Predictions of a model fitted to DFT for known or invented materials.

[ML-r²SCAN] monoclinic Co₆ErY₂B₆ in C2/c, No. 15: bulk modulus B = 179 GPa
[ML-r2SCAN+rVV10] trigonal Ba₉Sb₂Te₆ in P3̄1m, No. 162: bulk modulus B = 27.8 GPa
[ML-r²SCAN] Rb3Mn8InBi4O24 in P21: bulk modulus B = 70 GPa
[ML-r²SCAN] tetragonal AgLaSe₂ in P4̄2₁m, No. 113: bulk modulus B = 52 GPa
[ML-r²SCAN] TiRhAl5 in P2/m: bulk modulus B = 123 GPa
[ML-r²SCAN] tetragonal PdRu₂Hf₃ in P4/mmm, No. 123: bulk modulus B = 190 GPa
[ML-r2SCAN+rVV10] orthorhombic Mg₃Li₂GeSe₆ in Pnma, No. 62: bulk modulus B = 44.6 GPa
[ML-r²SCAN] monoclinic Ru₃Ir₉Zn₁₇Zr₃ in Cm, No. 8: bulk modulus B = 178 GPa
[ML-r²SCAN] orthorhombic Ti₃HfSb₄O₁₈ in Cmmm, No. 65: bulk modulus B = 216 GPa
[ML-r²SCAN] monoclinic AuCa₂Sr₂ in C2/m, No. 12: bulk modulus B = 18.5 GPa
[ML-r²SCAN] cubic Al₄Sc₁₇Si₉N₃₃ in F4̄3m, No. 216: bulk modulus B = 206 GPa
[ML-r2SCAN+rVV10] orthorhombic Nd₄O₄S₃ in Amm2, No. 38: bulk modulus B = 100 GPa